Within ML-DFT (r2SCAN), the (210) facet of BaSrCa<sub>2</sub>Pt [Fm-3m, #225] is found to have a workfunction of 2.54 eV.
The (010) facet of ordered W<sub>0.5</sub>Mo<sub>0.5</sub>Ni<sub>2</sub> [Pmmm, #47] was studied in ML-DFT (r2SCAN), where its workfunction equals 5.04 eV.
The (01-12) facet of Sr<sub>2</sub>Pd<sub>3</sub>Ge [R-3m, #166] was studied in ML-DFT (r2SCAN), where its workfunction equals 2.81 eV.
Within ML-DFT (r2SCAN), the (211) facet of Mn<sub>6</sub>ZnGa [Pm-3m, #221] is found to have a workfunction of 4.07 eV.